Approximate values: calculated results with some random noise added.

Result for Zn interstitial migration in bixbyite In$_{2}$O$_{3}$ (charge state +2), approximate r2SCAN meta-GGA level, barrier to long-range migration in three dimensions: 0.58 eV.
The predicted E$_{mig}$ within the (0 0 1) plane for H interstitial migration in wurtzite AlN (charge state +1), using approximate HSE06 hybrid DFT, is 0.6 eV.
Applied to Va$_{Ge}$-mediated Sn$_{Ge}$ diffusion in rutile GeO$_{2}$ (charge state -4), approximate r2SCAN meta-GGA gives the migration barrier height along [0 0 1] as 3.2 eV.
Our approximate r2SCAN meta-GGA estimate of the migration barrier height along [0 1 0] for Cl migration by the vacancy mechanism in Ga2O3 (C2/m, β-phase, on O's site, paired with a vacancy of O, charge +3) (remark: The guest and the vacancy have formal charges of one sign, so they may repel, and be kept together only by the definition) is 2.35 eV.
Approximate r2SCAN meta-GGA puts the barrier to long-range migration in three dimensions for Li migration by the interstitial mechanism in GaSb (F-43m, zinc-blende, charge +1) at about 0.58 eV.
For Br interstitial migration in monoclinic HfO$_{2}$ (charge state -1) (remark: The r2SCAN search in 240 sites also met a path whose top is at only about 1.2 eV), the approximate r2SCAN meta-GGA E$_{mig}$ within the (1 0 0) plane is 1.66 eV.
Question: For Va$_{Zn}$-mediated Mg$_{Zn}$ diffusion in zincblende ZnS (charge state -2), what is the barrier to long-range migration in three dimensions in approximate r2SCAN meta-GGA? Answer: about 1.26 eV.
With the approximate HSE06 hybrid DFT functional, the barrier to long-range migration in three dimensions for Br interstitial migration in wurtzite BeO (charge state -1) works out to about 2.5 eV.
With exchange and correlation described by approximate HSE06 hybrid DFT, the barrier to long-range migration in three dimensions for Al migration by the interstitial mechanism in TiO2 (I41/amd, anatase, charge +3) is about 1.74 eV.
